Surrogate-model predictions

Within ML-estimated r²SCAN+rVV10, I4/mmm Y2BiO2(101) on Fd-3m ZrMo2(110) is found to have a work of separation of 2.35 J/m².

Pnma CaTiO3(010) on P2/c Lu2WO6(100) was studied in ML-estimated r²SCAN+rVV10, where its work of separation equals 1.4 J/m².